Hf5Th3Ge6 (No. 1), (011)-oriented surface by ML-r2SCAN => E_surf 1.6 J m-2
CaCu4Sb2 (P42/mnm), (111) surface by ML-r2SCAN => E_surf 0.8 J m-2